These calculated values have been blurred a little, so none is exact

formula & space group & case & method & association energy for S_{O} (q = 0) + O_{i} (q = -2) → (S_{O}-O_{i}) (q = -2) (> 0 is attractive) [eV] \\
\hline
beta-Ga2O3 & #12 & S_{O}–O_{i} complex & approximate HSE06 & 0 \\